Machine-learning estimates, not calculations

| formula | theory | remark | ideal work of separation [J/m²] |
|---|---|---|---|
| Be(0001) on N-ended Ta2N(0001) (ε-Fe2N type) | estimated r2SCAN+rVV10 | this method has passed no lab check, and failed one on pairs that react | 2.76 |
| orthorhombic CoGe2(110) on a cubic CdS(110) substrate | estimated r2SCAN+rVV10 | this method failed a lab check: work of separation | 1.25 |
| hexagonal LaCu2(0001) on an orthorhombic Ag5SbS4(010) substrate | estimated r2SCAN+rVV10 | this method failed a lab check: work of separation | 2.13 |
| corundum-type Mg4Nb2O9(0001) on an α-Cr2O3(0001) substrate | estimated r2SCAN+rVV10 | - | 2.84 |
| hexagonal Ho(10-11) on a hexagonal NbN(10-11) substrate | estimated r2SCAN+rVV10 | - | 3.35 |
| Ni(111) on KCl(001) (rock salt type) | estimated r2SCAN+rVV10 | this method failed a lab check: a work of adhesion's change between two substrates | 0.45 |
| Pnma BaCu2Se2(001) on R-3c LaAlO3(11-20) | estimated r2SCAN+rVV10 | - | 1.03 |
| Fd-3m YIr2(111) on Pm-3n Cr3Si(100) | estimated r2SCAN+rVV10 | - | 4.25 |
| tetragonal TaO2(100) on a monoclinic SrAl4O7(110) substrate | estimated r2SCAN+rVV10 | this method failed a lab check: work of separation | 2.25 |
| Pm-3m TbZn(100) on R-3m BaTiF6(11-20) | estimated r2SCAN+rVV10 | this method failed a lab check: work of separation | 1.72 |
| NiAl(110) on W2C(101) (ζ-Fe2N type) | estimated r2SCAN+rVV10 | this method has passed no lab check, and failed one on pairs that react | 3.16 |
| tetragonal CuMnAs(001) on a fcc Al(111) substrate | estimated r2SCAN+rVV10 | - | 2.97 |
| cubic NbC(100) on a TaN(11-20) [P-62m] substrate | estimated r2SCAN+rVV10 | - | 1.28 |
| mullite-type Bi2Al4O9(001) on a cubic AlAs(110) substrate | estimated r2SCAN+rVV10 | - | 0.47 |
| R-3m SrSn2As2(0001) on F-43m ZnTe(110) | estimated r2SCAN+rVV10 | this method failed a lab check: work of separation | 0.26 |
| cubic ScB12(100) on a fcc Al(111) substrate | estimated r2SCAN+rVV10 | - | 2.73 |
| tetragonal Ti2N(111) on a cubic Ca(111) substrate | estimated r2SCAN+rVV10 | - | 1.9 |
| cubic YPt3(111) on a tetragonal CuAlSe2(103) substrate | estimated r2SCAN+rVV10 | this method failed a lab check: work of separation | 1.96 |
| Pm-3m RuAl(111) on R3m Sb2TeSe2(0001) | estimated r2SCAN+rVV10 | this method failed a lab check: work of separation | 2.52 |
| monoclinic BiSe2(100) on a tetragonal BaTiO3(100) substrate | estimated r2SCAN+rVV10 | - | 0.64 |
| In(101) on BaWO4(101) (scheelite type) | estimated r2SCAN+rVV10 | this method failed a lab check: a work of adhesion's change between two substrates | 0.39 |
| P63/mmc Co(10-10) on P4/mmm PdHg(110) | estimated r2SCAN+rVV10 | - | 2.59 |
| cubic TiW(111) [bcc (111)] on an α-Ti3AlC2(0001) substrate | estimated r2SCAN+rVV10 | - | 4.26 |
| tetragonal GeO2(100) on a cubic RbCaF3(100) substrate | estimated r2SCAN+rVV10 | - | 0.69 |
| P-6m2 WC(11-20) on R-3m KErTe2(11-20) | estimated r2SCAN+rVV10 | this method failed a lab check: work of separation | 1.62 |
| monoclinic Al2O3(100) on a cubic RbAu(100) substrate | estimated r2SCAN+rVV10 | - | 0.44 |
| orthorhombic FeP2(001) on an orthorhombic CaSc2O4(100) substrate | estimated r2SCAN+rVV10 | - | 0.87 |
| cubic ScB12(111) on an antifluorite Na2Te(111) substrate | estimated r2SCAN+rVV10 | this method failed a lab check: work of separation | 0.61 |
| orthorhombic Pd7Se4(100) on an orthorhombic Ta3N5(110) substrate | estimated r2SCAN+rVV10 | this method failed a lab check: work of separation | 1.49 |
| hexagonal C(0001) on a hexagonal Sc2O2S(0001) substrate | estimated r2SCAN+rVV10 | this method failed a lab check: work of separation | 0.31 |
| cubic CdS(100) on an orthorhombic Sb2Se3(101) substrate | estimated r2SCAN+rVV10 | - | 0.33 |
| hcp Er(0001) on an antiperovskite Ti3InN(100) substrate | estimated r2SCAN+rVV10 | - | 2.96 |